# Predictions of a model fitted to DFT for real and hypothetical materials

an ML model of the study of adsorption in HSE06 (starting from r²SCAN's structures) predicts that the (100) Mg2Mn3O8 surface (C2/m) has an adsorption energy of H by HSE06 of -0.29 eV.

an ML model of the study of adsorption in HSE06 (starting from r²SCAN's structures) gives the (201) La5Al2Si surface (Pbam) an adsorption energy of H by HSE06 of -1.01 eV.

ML-RPBE gives the (130) Ba3AlP3 surface (Cmce) an adsorption energy of CO by RPBE of -0.44 eV.

ML-r2SCAN meta-GGA gives the (012) CaBiCuSe3 surface (P2_1/m) an adsorption energy of O by r2SCAN of 1.09 eV.

an ML model of the study of adsorption in HSE06+D4 (starting from r²SCAN's structures) predicts that the (114) surface of HoBeSi (I41md) has an adsorption energy of H by HSE06+D4 of -1.16 eV.

an ML model of the study of adsorption in HSE06 (starting from r²SCAN's structures) predicts that the (123) Ba8InSn2 surface (Immm) has an adsorption energy of O by HSE06 of -2.43 eV.

ML-r2SCAN meta-GGA gives the (110) surface of VFeCoGa (F-43m) an adsorption energy of COOH by r2SCAN of -1.94 eV.

an ML model of the study of adsorption in HSE06 (starting from r²SCAN's structures) predicts that the (110) surface of HfNbMnFe (F-43m) has an adsorption energy of O by HSE06 of -2.56 eV.